Machine-learning estimates, not calculations

At the estimated r²SCAN+rVV10 level, the Mo5Ge3(101) (I4/mcm)/PdCoO2(0001) (R-3m) interface shows a work of interfacial separation of 4.9 J m⁻².

According to estimated r²SCAN+rVV10, P-62m Pt2Ge(10-10) on P63/mmc Ti3Al(0001) has a work of interfacial separation of 4.6 J m⁻².

At the estimated r²SCAN+rVV10 level, CuAu(101) on BaO-ended BaZrO3(001) (cubic perovskite structure) (remark: this method failed a lab check: a work of adhesion's change between two substrates) shows a work of separation (WoS) of 0.8 J m⁻².

At the estimated r²SCAN+rVV10 level, the Sr2SnS4(010) (Ama2)/PbBi2S4(001) (Pnma) interface shows a work of interfacial separation of 0.5 J m⁻².

At the estimated r²SCAN+rVV10 level, P63/mmc CrSb(0001) on P63/mmc PtSb(10-10) shows a work of interfacial separation of 2 J m⁻².

At the estimated r²SCAN+rVV10 level, I4/mmm In(110) on I4/mcm Zr2Ni(211) shows a work of interfacial separation of 2.6 J m⁻².

At the estimated r²SCAN+rVV10 level, the SmRh(111) (Pm-3m)/TiGa3(101) (I4/mmm) interface shows a work of interfacial separation of 3.5 J m⁻².

According to estimated r²SCAN+rVV10, the Ni3P(100) (I-4)/VH2(110) (Fm-3m) interface has a work of interfacial separation of 3.2 J m⁻².

According to estimated r²SCAN+rVV10, the PtIn2(111) (Fm-3m)/SrAgP(0001) (P63/mmc) interface (remark: this method failed a lab check: work of separation) has a work of interfacial separation of 1.2 J m⁻².

According to estimated r²SCAN+rVV10, the PrB6(111) (Pm-3m)/Se(10-10) (P3121) interface (remark: this method failed a lab check: work of separation) has a work of interfacial separation of 0.8 J m⁻².

At the estimated r²SCAN+rVV10 level, the YB2(10-11) (P6/mmm)/W5Si3(100) (I4/mcm) interface shows a work of interfacial separation of 2.7 J m⁻².

According to estimated r²SCAN+rVV10, the PdAs2(110) (Pa-3)/Cu2ZnSiTe4(110) (I-42m) interface (remark: this method failed a lab check: work of separation) has a work of interfacial separation of 0.9 J m⁻².

According to estimated r²SCAN+rVV10, the Bi3Se4(0001) (R-3m)/Hf2S(0001) (P63/mmc) interface has a work of interfacial separation of 3.5 J m⁻².

At the estimated r²SCAN+rVV10 level, the Nb3Ge(100) (Pm-3n)/Ga2O3(01-12) (R-3c) interface (remark: this method failed a lab check: work of separation) shows a work of interfacial separation of 3.1 J m⁻².

According to estimated r²SCAN+rVV10, the Sc2S3(001) (Fddd)/K3OI(110) (Pm-3m) interface has a work of interfacial separation of 1.1 J m⁻².

At the estimated r²SCAN+rVV10 level, the InTe(100) (Fm-3m)/ZnAl2Te4(100) (I-4) interface (remark: this method failed a lab check: work of separation) shows a work of interfacial separation of 0.2 J m⁻².

At the estimated r²SCAN+rVV10 level, P42/mnm MnO2(100) on I-42d CuInSe2(101) shows a work of interfacial separation of 0.8 J m⁻².

According to estimated r²SCAN+rVV10, the Ni5Ge3(110) (C2)/TiS3(101) (P21/m) interface (remark: this method failed a lab check: work of separation) has a work of interfacial separation of 1.3 J m⁻².

At the estimated r²SCAN+rVV10 level, the FePt(001) (P4/mmm)/FeAs2(010) (Pnnm) interface (remark: this method failed a lab check: work of separation) shows a work of interfacial separation of 3 J m⁻².

At the estimated r²SCAN+rVV10 level, CoSi2(110) with a Sr(001) overlayer (remark: this method has passed no lab check, and failed one on pairs that react) shows a work of separation (WoS) of 1.9 J m⁻².

According to estimated r²SCAN+rVV10, the CoAl(110) (Pm-3m)/Li2CN2(101) (I4/mmm) interface (remark: this method failed a lab check: work of separation) has a work of interfacial separation of 0.5 J m⁻².

According to estimated r²SCAN+rVV10, the Bi(01-12) (R-3m)/Zr5Al3C(10-11) (P63/mcm) interface has a work of interfacial separation of 2.1 J m⁻².

At the estimated r²SCAN+rVV10 level, Pm-3m TbMg(100) on P21/m HfS3(001) (remark: this method failed a lab check: work of separation) shows a work of interfacial separation of 2.9 J m⁻².

According to estimated r²SCAN+rVV10, the Ti2AlN(0001) (P63/mmc)/Sr2PdO3(001) (Immm) interface (remark: this method failed a lab check: work of separation) has a work of interfacial separation of 2.6 J m⁻².

At the estimated r²SCAN+rVV10 level, Immm LiC(011) on F-43m GaN(110) shows a work of interfacial separation of 1.5 J m⁻².

According to estimated r²SCAN+rVV10, the Nb2Se9(010) (P-1)/BaZrN2(001) (P4/nmm) interface has a work of interfacial separation of 0.7 J m⁻².

At the estimated r²SCAN+rVV10 level, the Sr(10-10) (P63/mmc)/ScVO4(101) (I41/amd) interface (remark: this method failed a lab check: work of separation) shows a work of interfacial separation of 1.7 J m⁻².

At the estimated r²SCAN+rVV10 level, the MgCl2(0001) (P-3m1)/Ge2As2Te5(0001) (P-3m1) interface shows a work of interfacial separation of 0.2 J m⁻².

According to estimated r²SCAN+rVV10, the Nb2Se(100) (C2/m)/CrB(021) (Cmcm) interface has a work of interfacial separation of 3.5 J m⁻².

At the estimated r²SCAN+rVV10 level, P6/mmm MgB2(0001) on Fm-3m Cu(111) shows a work of interfacial separation of 3.9 J m⁻².

According to estimated r²SCAN+rVV10, the GaSe(0001) (P-6m2)/SrZnO2(100) (Pnma) interface has a work of interfacial separation of 0.3 J m⁻².

At the estimated r²SCAN+rVV10 level, the CoPt(001) (P4/mmm)/RbErO2(0001) (R-3m) interface (remark: this method failed a lab check: work of separation) shows a work of interfacial separation of 0.5 J m⁻².